{"formula": "amorphous Sb5Ta89Se6", "xc": "ML-r2SCAN+rVV10", "remark": "a learned potential made the glass", "mass density ρm [g/cc]": 15.07}